compound  method  remark  result
AlAsP (P fraction 0.6875)/In0.3125Al0.4375Ga0.25As interface, (001) orientation, at the in-plane lattice constant of GaAs  ML-HSE06+SOC  this method failed a lab check  band offset VBM(AlAs0.3125P0.6875) − VBM(In0.3125Al0.4375Ga0.25As) -0.66 eV
Ge/ZnMgSe (Zn fraction 0.875) interface, (110) orientation, at the in-plane lattice constant of Cd0.625Mg0.375S  ML-HSE06+SOC  this method failed a lab check  band offset VBM(Ge) − VBM(Zn0.875Mg0.125Se) 1.68 eV
CdMgSe (Cd fraction 0.4375)/InP interface, (110) orientation, at the in-plane lattice constant of InP  ML-HSE06+SOC  this method failed a lab check  band offset VBM(Cd0.4375Mg0.5625Se) − VBM(InP) -0.83 eV
InGaP (In fraction 0.375)/AlGaP (Al fraction 0.1875) interface, (001) orientation, at the in-plane lattice constant of GaAs  ML-HSE06+SOC  this method failed a lab check  band offset VBM(In0.375Ga0.625P) − VBM(Al0.1875Ga0.8125P) -0.04 eV
In0.0625Al0.3125Ga0.625N/AlGaN (Al fraction 0.625) interface, (0001) orientation, at the in-plane lattice constant of AlN  ML-HSE06+SOC  this method failed a lab check  band offset VBM(In0.0625Al0.3125Ga0.625N) − VBM(Al0.625Ga0.375N) 0.44 eV
MgSe/CdS0.8125Se0.0625Te0.125 interface, (001) orientation, at the in-plane lattice constant of AlP  ML-HSE06+SOC  this method failed a lab check  band offset VBM(MgSe) − VBM(CdS0.8125Se0.0625Te0.125) -0.73 eV
ZnSe/SiGe (Ge fraction 0.03125) interface, (001) orientation, at the in-plane lattice constant of GaAs  ML-HSE06+SOC  this method failed a lab check  band offset VBM(ZnSe) − VBM(Si0.96875Ge0.03125) -0.81 eV
AlGaP (Al fraction 0.625)/AlGaP (Al fraction 0.1875) interface, (001) orientation, at the in-plane lattice constant of GaP  ML-HSE06+SOC  this method failed a lab check  band offset VBM(Al0.625Ga0.375P) − VBM(Al0.1875Ga0.8125P) -0.26 eV
AlGaAs (Al fraction 0.25)/AlAsP (P fraction 0.5) interface, (001) orientation, at the in-plane lattice constant of InP  ML-HSE06+SOC  this method failed a lab check  band offset VBM(Al0.25Ga0.75As) − VBM(AlAs0.5P0.5) 0.54 eV
Zn0.875Mg0.125Se0.9375Te0.0625/MgS0.5Se0.5 on GaAs(001)  ML-HSE06+SOC  this method failed a lab check  band offset VBM(Zn0.875Mg0.125Se0.9375Te0.0625) − VBM(MgS0.5Se0.5) 1.15 eV
Si0.4375Ge0.5625/GaP on GaAs(001)  ML-HSE06+SOC  this method failed a lab check  band offset VBM(Si0.4375Ge0.5625) − VBM(GaP) 0.50 eV
InP/Hg0.25Zn0.75S0.0625Se0.9375 interface, (110) orientation, at the in-plane lattice constant of InP  ML-HSE06+SOC  this method failed a lab check  band offset VBM(InP) − VBM(Hg0.25Zn0.75S0.0625Se0.9375) 0.17 eV
SiGe (Ge fraction 0.46875)/AlGaAs (Al fraction 0.3125) interface, (001) orientation, at the in-plane lattice constant of In0.375Al0.625P  ML-HSE06+SOC  this method failed a lab check  band offset VBM(Si0.53125Ge0.46875) − VBM(Al0.3125Ga0.6875As) 0.32 eV
Al0.3125Ga0.6875As0.375Sb0.625/GaAs0.0625Sb0.9375 on InAs(001)  ML-HSE06+SOC  this method failed a lab check  band offset VBM(Al0.3125Ga0.6875As0.375Sb0.625) − VBM(GaAs0.0625Sb0.9375) -0.20 eV
In0.625Al0.375As0.6875Sb0.3125/MgSTe (Te fraction 0.4375) interface, (001) orientation, at the in-plane lattice constant of GaSb  ML-HSE06+SOC  this method failed a lab check  band offset VBM(In0.625Al0.375As0.6875Sb0.3125) − VBM(MgS0.5625Te0.4375) 1.17 eV
InAlAs (In fraction 0.5)/Al0.6875Ga0.3125As0.75Sb0.25 interface, (110) orientation, at the in-plane lattice constant of InP  ML-HSE06+SOC  this method failed a lab check  band offset VBM(In0.5Al0.5As) − VBM(Al0.6875Ga0.3125As0.75Sb0.25) -0.27 eV
MgZnO (Mg fraction 0.25)/MgO interface, (10−10) orientation, at the in-plane lattice constant of GaN  ML-HSE06+SOC  this method failed a lab check  band offset VBM(Mg0.25Zn0.75O) − VBM(MgO) 0.70 eV
Si0.0625Ge0.9375/Si0.78125Ge0.21875 on Si0.75Ge0.25(001)  ML-HSE06+SOC  this method failed a lab check  band offset VBM(Si0.0625Ge0.9375) − VBM(Si0.78125Ge0.21875) 0.74 eV
InGaSb (In fraction 0.125)/In0.625Ga0.375As0.5625Sb0.4375 interface, (001) orientation, at the in-plane lattice constant of GaAs0.3125Sb0.6875  ML-HSE06+SOC  this method failed a lab check  band offset VBM(In0.125Ga0.875Sb) − VBM(In0.625Ga0.375As0.5625Sb0.4375) 0.33 eV
InAs/In0.5Al0.4375Ga0.0625As interface, (001) orientation, at the in-plane lattice constant of InP  ML-HSE06+SOC  this method failed a lab check  band offset VBM(InAs) − VBM(In0.5Al0.4375Ga0.0625As) 0.38 eV
AlGaN (Al fraction 0.5)/InAlN (In fraction 0.125) interface, (0001) orientation, at the in-plane lattice constant of AlN  ML-HSE06+SOC  this method failed a lab check  band offset VBM(Al0.5Ga0.5N) − VBM(In0.125Al0.875N) 0.05 eV
In0.5625Al0.4375As0.25P0.75/AlGaSb (Al fraction 0.4375) interface, (001) orientation, at the in-plane lattice constant of GaAs  ML-HSE06+SOC  this method failed a lab check  band offset VBM(In0.5625Al0.4375As0.25P0.75) − VBM(Al0.4375Ga0.5625Sb) -1.44 eV
Si/InAsP (P fraction 0.75) interface, (001) orientation, at the in-plane lattice constant of AlAs0.3125Sb0.6875  ML-HSE06+SOC  this method failed a lab check  band offset VBM(Si) − VBM(InAs0.25P0.75) 0.39 eV
InAlSb (In fraction 0.375)/In0.6875Al0.3125P0.1875Sb0.8125 interface, (001) orientation, at the in-plane lattice constant of In0.75Ga0.25Sb  ML-HSE06+SOC  this method failed a lab check  band offset VBM(In0.375Al0.625Sb) − VBM(In0.6875Al0.3125P0.1875Sb0.8125) -0.05 eV
In0.4375Al0.375Ga0.1875P/In0.125Al0.75Ga0.125As0.5625Sb0.4375 interface, (001) orientation, at the in-plane lattice constant of InP  ML-HSE06+SOC  this method failed a lab check  band offset VBM(In0.4375Al0.375Ga0.1875P) − VBM(In0.125Al0.75Ga0.125As0.5625Sb0.4375) -0.52 eV
In0.1875Al0.6875Ga0.125As/GaAs interface, (001) orientation, at the in-plane lattice constant of MgS0.9375Te0.0625  ML-HSE06+SOC  this method failed a lab check  band offset VBM(In0.1875Al0.6875Ga0.125As) − VBM(GaAs) -0.37 eV
GaAs/Al0.0625Ga0.9375As0.1875P0.8125 interface, (110) orientation, at the in-plane lattice constant of GaAs  ML-HSE06+SOC  this method failed a lab check  band offset VBM(GaAs) − VBM(Al0.0625Ga0.9375As0.1875P0.8125) 0.29 eV
Si0.1875Ge0.78125Sn0.03125/GaAsP (P fraction 0.25) interface, (110) orientation, at the in-plane lattice constant of Cd0.625Mg0.375S  ML-HSE06+SOC  this method failed a lab check  band offset VBM(Si0.1875Ge0.78125Sn0.03125) − VBM(GaAs0.75P0.25) 0.56 eV
GaSb/Hg0.5Mg0.5S0.625Te0.375 on InP(001)  ML-HSE06+SOC  this method failed a lab check  band offset VBM(GaSb) − VBM(Hg0.5Mg0.5S0.625Te0.375) 1.23 eV
InGaP (In fraction 0.125)/InAlAs (In fraction 0.5625) interface, (001) orientation, at the in-plane lattice constant of GaAs  ML-HSE06+SOC  this method failed a lab check  band offset VBM(In0.125Ga0.875P) − VBM(In0.5625Al0.4375As) -0.28 eV
MgZnO (Mg fraction 0.0625)/InGaN (In fraction 0.0625) interface, (0001) orientation, at the in-plane lattice constant of GaN  ML-HSE06+SOC  this method failed a lab check  band offset VBM(Mg0.0625Zn0.9375O) − VBM(In0.0625Ga0.9375N) -0.02 eV
InGaAs (In fraction 0.8125)/In0.6875Al0.0625Ga0.25As0.75P0.25 interface, (001) orientation, at the in-plane lattice constant of InP  ML-HSE06+SOC  this method failed a lab check  band offset VBM(In0.8125Ga0.1875As) − VBM(In0.6875Al0.0625Ga0.25As0.75P0.25) 0.20 eV